Machine-learning estimates for materials that may not exist.

Calculations on Ir2TiPd (Fm-3m) with ML-r2SCAN yield a bulk modulus of elasticity of 273 GPa.
With ML-r2SCAN, we obtain for Sr2Ru2Ge2C (C2/m) a bulk modulus of elasticity of 64 GPa.
With ML-r2SCAN, we obtain for Zr10Nb4InSb2Au2 (C2/c) a bulk modulus of elasticity of 125 GPa.
Calculations on Li2ZnF4 (Imma) with ML-r2SCAN yield a bulk modulus of elasticity of 63 GPa.